Machine-learning estimates, not calculations

diamond cubic Si, Cr in an interstitial position next to Fe in an interstitial position; estimated hybrid DFT (HSE06); Eb for Crᵢ⁰ + Feᵢ⁰ ⇌ (Crᵢ–Feᵢ)⁰ (energy cost of separating the pair) 0.56 eV
m-HfO₂, In at the Hf position next to Se at the O position; ML-estimated hybrid DFT (HSE06); Eb for In_Hf⁻ + Se_O⁶⁺ ⇌ (In_Hf–Se_O)⁵⁺ (energy cost of separating the pair) 1.99 eV
4H-SiC, Cl at the C position next to Na at the Si position; estimated hybrid DFT (HSE06) (remark: shallow levels aren't counted); (2+/+) CTL above the VBM 0.54 eV
A-type La₂O₃, Li at the La position next to Se at the O position; surrogate hybrid DFT (HSE06) (remark: shallow levels aren't counted); (2+/0) CTL above the VBM 1.8 eV
α-Al2O3 [R-3c], Ge on Al's site next to P on Al's site; ML-estimated hybrid DFT (HSE06); Eb for Ge_Al⁺ + P_Al²⁺ ⇌ (Ge_Al–P_Al)³⁺ (energy cost of separating the pair) -0.79 eV
w-AlN, Be at the Al position next to K at the Al position; ML-estimated hybrid DFT (HSE06); Eb for Be_Al⁰ + K_Al⁺ ⇌ (Be_Al–K_Al)⁺ (energy cost of separating the pair) 1.47 eV
m-ZrO₂, N at the O position next to Cr in an interstitial position; surrogate hybrid DFT (HSE06); Eb for N_O⁻ + Crᵢ⁰ ⇌ (N_O–Crᵢ)⁻ (energy cost of separating the pair) 0.28 eV
hexagonal zinc oxide ZnO [P6₃mc], migration of the Ti_Zn–V_Zn pair, wurtzite, q = -2; surrogate DFT (r2SCAN); migration barrier 1.3 eV
tetragonal tin oxide SnO [P4/nmm], interstitial Cr diffusion, tetragonal, q = +2; estimated hybrid DFT (HSE06); migration barrier 0.72 eV
monoclinic gallium oxide Ga₂O₃ [C2/m], migration of the La_Ga–V_Ga pair, β-phase, q = -3; surrogate DFT (r2SCAN); migration barrier 2.39 eV
cubic In₂O₃, Mn at the In position next to the O self-interstitial; ML-predicted hybrid DFT (HSE06) (remark: shallow levels aren't counted); (+/0) CTL above the VBM 1.39 eV
CuAu-I ordered InGaAs₂ [P4̄m2], Sb at the Ga position next to Be in an interstitial position, an ordered alloy; ML-predicted hybrid DFT (HSE06) (remark: shallow levels aren't counted); (2+/+) CTL above the VBM 0.51 eV
2H-MoS2 [P63/mmc], In on Mo's site next to interstitial C; surrogate hybrid DFT (HSE06); Eb for neutral pair from neutral constituents (energy cost of separating the pair) 2.64 eV
cubic cadmium telluride CdTe [F4̄3m], interstitial Mn diffusion, zinc-blende, q = +2; ML-estimated hybrid DFT (HSE06); migration barrier 0.64 eV
zinc blende ZnTe, La at the Zn position next to a Zn-on-Te antisite defect; ML-predicted hybrid DFT (HSE06); Eb for neutral pair from neutral constituents (energy cost of separating the pair) 0.29 eV
HfSiO4 [I41/amd], Lu on Si's site next to Mg on Si's site; ML-hybrid DFT (HSE06) (remark: shallow levels aren't counted); (−/2−) CTL above the VBM 2.12 eV
C [Fd-3m], N on C's site next to O on C's site; ML-estimated hybrid DFT (HSE06) (remark: shallow levels aren't counted); (+/0) CTL above the VBM 2.21 eV
wurtzite GaN [P63mc], Ca on Ga's site next to Ti on Ga's site; ML-predicted hybrid DFT (HSE06); Eb for Ca_Ga⁻ + Ti_Ga⁺ ⇌ (Ca_Ga–Ti_Ga)⁰ (energy cost of separating the pair) 0.73 eV
hexagonal Si₃N₄ [P6₃/m], interstitial Hf diffusion, β-phase, q = 0; surrogate DFT (r2SCAN); migration barrier 0.64 eV
2H-WS2 [P63/mmc], N on S's site next to Sb on W's site; ML-predicted hybrid DFT (HSE06); Eb for N_S⁰ + Sb_W⁻ + h⁺ ⇌ (N_S–Sb_W)⁰ (energy cost of separating the pair) 0.34 eV
cubic GaAs, Te at the As position next to N in an interstitial position; ML-estimated hybrid DFT (HSE06); Eb for Te_As⁺ + Nᵢ⁰ ⇌ (Te_As–Nᵢ)⁺ (energy cost of separating the pair) 0.05 eV
zinc blende SiGe, Ga at the Si position next to S at the Ge position, an ordered alloy; surrogate hybrid DFT (HSE06); Eb for Ga_Si⁻ + S_Ge²⁺ ⇌ (Ga_Si–S_Ge)⁺ (energy cost of separating the pair) 1.19 eV
zinc blende InP, K at the In position next to Cu in an interstitial position; ML-predicted hybrid DFT (HSE06); Eb for Fermi energy at the valence band edge (energy cost of separating the pair) 0.4 eV
monoclinic hafnium zirconium oxide HfZrO₄ [Pc], La at the Zr position next to Na at the Hf position, an ordered alloy; ML-predicted hybrid DFT (HSE06); Eb for La_Zr⁻ + Na_Hf⁰ ⇌ (La_Zr–Na_Hf)⁻ (energy cost of separating the pair) 0.61 eV